ScMnAg2 (101) surface (space group P4/mmm) by ML-DFT (r2SCAN) => electron work function 3.71 eV
SrBiNiO4 (space group Pnma), (101) surface by ML-DFT (r2SCAN) => electron work function 4.26 eV